Machine-learning estimates, not calculations

[estimated r²SCAN+rVV10] In (101)/Ti-terminated PbTiO3 (100) interface (remark: this method failed a lab check: a work of adhesion's change between two substrates): reversible work per unit area to separate the interface into two free surfaces = 0.65 J/m2
[estimated r²SCAN+rVV10] Sc (0001)/Ti-terminated CaTiO3 (010) interface (remark: this method failed a lab check: a work of adhesion's change between two substrates): reversible work per unit area to separate the interface into two free surfaces = 2.92 J/m2
[estimated r²SCAN+rVV10] trigonal NiTe2 (0001) covered by tetragonal Mo5Si3 (110): work per unit area to separate the interface into two free surfaces = 2.23 J/m2
[estimated r²SCAN+rVV10] tetragonal IrO2 (100) covered by cubic HfW2 (110): work per unit area to separate the interface into two free surfaces = 5.89 J/m2
[estimated r²SCAN+rVV10] tetragonal Cu2WS4 (001) covered by cubic PtIn2 (111) (remark: this method failed a lab check: work of separation): work per unit area to separate the interface into two free surfaces = 0.44 J/m2
[estimated r²SCAN+rVV10] Ga (010)/Al-terminated Ti2AlC (0001) interface (remark: this method has passed no lab check, and failed one on pairs that react): reversible work per unit area to separate the interface into two free surfaces = 2.01 J/m2
[estimated r²SCAN+rVV10] monoclinic BaTi2O5 (001) covered by orthorhombic Nb2B3 (010) (remark: this method failed a lab check: work of separation): work per unit area to separate the interface into two free surfaces = 1.25 J/m2
[estimated r²SCAN+rVV10] I4/mmm HfH2(101) on P63/mmc Ti2AlN(10-10): work per unit area to separate the interface into two free surfaces = 1.46 J/m2
[estimated r²SCAN+rVV10] hexagonal FeSn (10-10) covered by orthorhombic TaB (111): work per unit area to separate the interface into two free surfaces = 2.92 J/m2
[estimated r²SCAN+rVV10] tetragonal Sr2TiO4 (110) covered by cubic FeCo (110) (remark: this method failed a lab check: work of separation): work per unit area to separate the interface into two free surfaces = 1.32 J/m2
[estimated r²SCAN+rVV10] orthorhombic P (010) covered by orthorhombic ScGe (111) (remark: this method failed a lab check: work of separation): work per unit area to separate the interface into two free surfaces = 0.93 J/m2
[estimated r²SCAN+rVV10] trigonal Tm2O2S (0001) covered by hexagonal WS2 (0001): work per unit area to separate the interface into two free surfaces = 0.37 J/m2
[estimated r²SCAN+rVV10] Pm-3m KHgF3(100) on Immm Na2PtO2(010): work per unit area to separate the interface into two free surfaces = 1.94 J/m2
[estimated r²SCAN+rVV10] rhombohedral Sb2Te2Se (0001) covered by tetragonal Hf3Te2 (001) (remark: this method failed a lab check: work of separation): work per unit area to separate the interface into two free surfaces = 0.31 J/m2
[estimated r²SCAN+rVV10] cubic LuNiSb (110) covered by triclinic In4Sn3O12 (001): work per unit area to separate the interface into two free surfaces = 2.32 J/m2
[estimated r²SCAN+rVV10] cubic BaMoO3 (100) covered by tetragonal Pt2Si (100): work per unit area to separate the interface into two free surfaces = 1.76 J/m2
[estimated r²SCAN+rVV10] cubic TbMg (100) covered by orthorhombic CaAg (001): work per unit area to separate the interface into two free surfaces = 1.74 J/m2
[estimated r²SCAN+rVV10] orthorhombic Bi2Al4O9 (001) covered by orthorhombic SrRuO3 (010) (remark: this method failed a lab check: work of separation): work per unit area to separate the interface into two free surfaces = 1.22 J/m2
[estimated r²SCAN+rVV10] P4/mmm BaNb4O6(001) on P63/mmc MoSe2(0001) (remark: this method failed a lab check: work of separation): work per unit area to separate the interface into two free surfaces = 0.78 J/m2
[estimated r²SCAN+rVV10] P63/mmc Zr2InN(0001) on Pnna BiTaO4(010) (remark: this method failed a lab check: work of separation): work per unit area to separate the interface into two free surfaces = 2.48 J/m2
[estimated r²SCAN+rVV10] cubic NbIr3 (111) covered by cubic Pd3Sn (100): work per unit area to separate the interface into two free surfaces = 4.17 J/m2
[estimated r²SCAN+rVV10] Fm-3m HoS(100) on Fm-3m Pt(110): work per unit area to separate the interface into two free surfaces = 3.14 J/m2
[estimated r²SCAN+rVV10] C2/m CuAl(11-2) on I-42m Cu2ZnGeSe4(101) (remark: this method failed a lab check: work of separation): work per unit area to separate the interface into two free surfaces = 1.55 J/m2
[estimated r²SCAN+rVV10] cubic Cr (100) covered by hexagonal Sr (10-10): work per unit area to separate the interface into two free surfaces = 1.45 J/m2
[estimated r²SCAN+rVV10] cubic TiW (100) [bcc (100)] covered by tetragonal Mo2B (101): work per unit area to separate the interface into two free surfaces = 5.34 J/m2
[estimated r²SCAN+rVV10] cubic Cu (110) covered by cubic PtAl (110): work per unit area to separate the interface into two free surfaces = 3.37 J/m2
[estimated r²SCAN+rVV10] trigonal MgBe2N2 (10-11) covered by rhombohedral PtTe (0001) (remark: this method failed a lab check: work of separation): work per unit area to separate the interface into two free surfaces = 0.46 J/m2
[estimated r²SCAN+rVV10] P-3m1 Zr5Te6(11-20) on Pm-3m K3AuO(110) (remark: this method failed a lab check: work of separation): work per unit area to separate the interface into two free surfaces = 0.92 J/m2
[estimated r²SCAN+rVV10] rhombohedral MoS2 (0001) covered by cubic Rb2O (111): work per unit area to separate the interface into two free surfaces = 0.41 J/m2
[estimated r²SCAN+rVV10] cubic GdSb (100) covered by tetragonal Fe2B (001): work per unit area to separate the interface into two free surfaces = 2.6 J/m2
[estimated r²SCAN+rVV10] rhombohedral Ba2BiSbO6 (11-20) covered by cubic Xe (110): work per unit area to separate the interface into two free surfaces = 0.19 J/m2
[estimated r²SCAN+rVV10] Pnma GeS(001) on I-43d Sc4C3(110): work per unit area to separate the interface into two free surfaces = 2.5 J/m2